Predictions of a model fitted to DFT for known or invented materials (not simulated directly):

[ML-HSE06 + spin-orbit coupling] Ge0.375Si0.625/Ge0.53125Si0.46875, coherently strained to (001)-oriented In0.1875Ga0.8125P (remark: this method failed a lab check): electron barrier from the first layer into the second = 0.1 eV
[ML-GGA-PBEsol] Ca2ScPt7Sr3 (I-4m2): phonon-limited resistivity at 300 K = 16 μΩ cm
[ML-r²SCAN] Ca4Pt3 (#166): estimated band gap = 0.0 eV
[ML-r2SCAN+rVV10] K3GaTe3(1 0 0) surface (#14): surface energy = 0.2 J/m2
[ML-r²SCAN] a-Ge0.44Zn0.44Sn0.12O1.56 (remark: a learned potential made the glass): static dielectric constant = 11
[ML-r²SCAN] B solute in Au at 550 K: free energy of segregation to grain boundaries = -0.3 eV
[ML-r2SCAN+rVV10] a-Ge0.26Sb0.25Te0.24Se0.25 (remark: a learned potential made the glass): Young's modulus = 25 GPa
[ML-r2SCAN+U] GaFe2Cu2IrO7 (P1): mean electron mass = 5 m_e
[ML-HSE06 on a learned potential's paths] CsTl3Te2 (#71), Tl_i diffusion, ion charge: 3, path: the easiest: migration barrier = 0.2 eV
[ML-r2SCAN+rVV10] monolayer PtSe2/In (001) interface: unrelaxed work of separation = 0.5 J/m²
[ML-HSE] Ag2SO3 (#14), Cl incorporated on the O sublattice (ClO) (remark: further charges may be stable): transition level above valence band (+1/0) = 1.6 eV
[ML-r²SCAN] MgGa2O4 (#74), Ga–Mg exchange defect, charge: 0: energy to exchange two nearby atoms = 0.2 eV
[ML-HSE06 + spin-orbit coupling] ZnS0.1875Se0.8125/In0.375Ga0.625As0.375P0.625 on GaAs(001) (remark: this method failed a lab check): electron barrier from the first layer into the second = -0.1 eV
[ML-r²SCAN] MnSnO4 (#18): energy of formation = -1.9 eV/atom
[ML-r2SCAN+rVV10 with HSE06 band edges] SnTe (110) (Fm-3m) with a Ga2O3 (01-12) (R-3c) overlayer: valence offset (film less substrate) = -4.0 eV
[ML-r²SCAN] Mn3Ta electrode on a-HfO2, interfacial oxygen 7 nm⁻² (remark: a learned potential made the glass; this method failed a lab check): effective work function = 4.4 eV